Surrogate-model predictions

We ran ML-r2SCAN+rVV10 on the Pnma IrGe(001)/I4/mmm NbPd3(112) interface and found that its separation work is 3.4 J/m2. We ran ML-r2SCAN+rVV10 on Cu(111) on PdSi(011) (MnP structure) (remark: this method has passed no lab check, and failed one on pairs that react) and found that its ideal work of separation (W_sep) is 2.84 J/m2. We ran ML-r2SCAN+rVV10 on the P6/mmm HfB2(0001)/P42/mmc PtS(110) interface (remark: this method failed a lab check: work of separation) and found that its separation work is 4.13 J/m2. We ran ML-r2SCAN+rVV10 on Ccce AuSn4(010) on Immm Na2PtO2(001) (remark: this method failed a lab check: work of separation) and found that its separation work is 0.46 J/m2. We ran ML-r2SCAN+rVV10 on Pm-3n Nb3Au(110) on Pc Ag2ZnSiO4(010) (remark: this method failed a lab check: work of separation) and found that its separation work is 2.99 J/m2. We ran ML-r2SCAN+rVV10 on Cmcm ZrSi2(010) on I4/mmm ZrH2(112) and found that its separation work is 2.74 J/m2. We ran ML-r2SCAN+rVV10 on a Ba(110) coating on ReB2(10−10) (rhenium diboride structure) (remark: this method has passed no lab check, and failed one on pairs that react) and found that its ideal work of separation (W_sep) is 2.5 J/m2. When the I4/mmm HfH2(112)/P42/mnm IrO2(110) interface is calculated with ML-r2SCAN+rVV10, the separation work is 4.11 J/m2.